# Output of a DFT surrogate for materials that may not exist (not simulated directly)

When Mg3Br12Ga (P4/mmm) is calculated with ML-r2SCAN, the plasma frequency is 2.08 eV. When amorphous Fe57B38Nb5 is calculated with ML-r2SCAN (remark: a learned potential made the glass), the formation energy is -0.06 eV/atom. When CuZrS2 (R-3m, rhombohedral) is calculated with ML-r2SCAN, the formation energy is -1.10 eV/atom. We ran ML-HSE06+SOC on Hg0.5Zn0.3125Mg0.1875Se/ZnSe0.1875Te0.8125 on ZnTe(001) (remark: this method failed a lab check) and found that its hole barrier from the first layer into the second is -0.45 eV.